1. SnSe2O8 (010) surface [C2/c], from the bulk band edges: ML-r2SCAN VBM depth below vacuum 9.91 eV
2. amorphous SiO2/HfO2 interface modified by an oxide layer of 50 at.% Ag and 50 at.% Lu on a cation basis: ML-r2SCAN (remark: a learned potential made the glass; this method failed a lab check; the HfO2 is largely crystalline) Vth shift -0.804 V
3. PaO2I (010) surface [Cmcm], from the bulk band edges: ML-r²SCAN+rVV10 VBM depth below vacuum 6.55 eV
4. Na6PSe5I [Cc], neutral I vacancy (V(I)), I-rich regime: ML-r2SCAN defect formation energy 2.83 eV
5. InSr2Ba [P4mm]: ML-r2SCAN heat of formation -0.29 eV atom⁻¹
6. Mo6Ge2N9 (100) surface [Pmm2]: ML-r2SCAN E_vac − EF 5.01 eV
7. AlSrSiN3 [P2_1], neutral N vacancy (V(N)), N-rich regime: ML-r2SCAN defect formation energy 5.26 eV
8. K6CdCl8 [I4/mmm]: ML-r2SCAN heat of formation -2.08 eV atom⁻¹
9. Rh4Mg4Ba3 [Immm]: ML-r2SCAN Drude plasma frequency 2.82 eV
10. W, dilute limit of Zr doping: ML-r2SCAN solution enthalpy referenced to the pure solute element 0.12 eV
11. Y2MgO4 [Pnma], neutral Y vacancy (V(Y)), Y-rich regime: ML-r2SCAN defect formation energy 13.55 eV
12. As (01-12) contact to MoSSe monolayer (Se side down): ML-r²SCAN+rVV10 with HSE06 band edges (remark: this method failed a lab check) electron barrier height 0.83 eV
13. LaPd3 (110) contact to Sr3Sn2O7 (100): ML-r²SCAN+rVV10 with HSE06 band edges (remark: this method failed a lab check) electron barrier height 0.32 eV
14. amorphous Ga64La16Cu15Si5 oxide: ML-r²SCAN+rVV10 (remark: a learned potential made the glass) per-atom formation energy -2.31 eV atom⁻¹
15. crystalline AlAuN2 in contact with a-ZrO2: ML-r2SCAN (remark: a learned potential made the glass) unrelaxed work of separation 2.38 J m-2
16. Ru2Ge [C2/m], (100) surface: ML-r2SCAN specific surface energy 1.85 J m-2